Rough figures, taken from calculations and perturbed at random.

Going by approximate HSE06, the (+1/0) thermodynamic transition level above the valence band edge for Ti on Si's site next to a vacancy of Si in 4H-SiC (P63mc) (remark: Ti_Si–v_Si(+1) can rearrange into a lower defect; Ti_Si–v_Si(0) can rearrange into a lower defect; Ti_Si–v_Si can rearrange into a lower defect) should be about 0.0 eV.
Turning to an yttrium-on-zirconium substitution next to an yttrium-on-zirconium substitution in zircon (ZrSiO<sub>4</sub>), the approximate r2SCAN (-1/-2) thermodynamic transition level above the valence band edge amounts to about 0.66 eV.
The approximate r2SCAN prediction for the (-1/-2) thermodynamic transition level above the valence band edge of a strontium-on-hafnium substitution next to a zirconium-on-hafnium substitution in baddeleyite-type HfO<sub>2</sub> is 0.68 eV.
Note on a titanium-on-hafnium substitution next to an yttrium-on-hafnium substitution in m-HfO<sub>2</sub>: (-2/-3) thermodynamic transition level above the valence band edge with approximate HSE06 is about 5.89 eV.
In this work, the (0/-1) thermodynamic transition level above the valence band edge for a carbon-on-aluminum substitution next to a silicon-on-aluminum substitution in sapphire (Al<sub>2</sub>O<sub>3</sub>) at the approximate r2SCAN level is 5.06 eV.
Modelling a vacancy on the tellurium sublattice next to a vacancy on the tellurium sublattice in Te1 Zn1 (remark: v_Te–v_Te can rearrange into a lower defect) with approximate HSE06, one finds that the (+2/0) thermodynamic transition level above the valence band edge is about 0.89 eV.
The predicted (+1/-1) thermodynamic transition level above the valence band edge for a hafnium-on-aluminum substitution next to an oxygen self-interstitial in corundum (Al<sub>2</sub>O<sub>3</sub>), using approximate HSE06, is about 3.22 eV.
